Compound & Functional & Remark & Electron barrier [eV] \\
\hline
Pd$_2$As–β-Ga$_2$O$_3$(001) interface & ML-r2SCAN with HSE06 band edges & this method failed a lab check & 1.31 \\
MoIr$_3$–CdZnTe$_2$(001) interface & ML-r2SCAN with HSE06 band edges & this method failed a lab check & 0.97 \\